Within ML-r²SCAN, Zn3CoIr6Pt3Rh5 [P4/mmm] is found to have an imaginary part of the interband dielectric function at 0.75 eV of 108.
Within ML-r²SCAN, RuGe2SiBi4 [Fmm2] is found to have a DOS at E_F with SOC of 0.242 per eV per atom.
Within ML-r²SCAN, tetragonal Al4MgTa5 [P4/mmm] is found to have a maximum plasma energy ħω_p of 5.24 eV.
Within ML-r2SCAN shifted to the HSE06 gap, rhombohedral PuMgBa3O6 [R-3c] is found to have a real part of the refractive index at 589 nm with the electric field perpendicular to c of 1.92.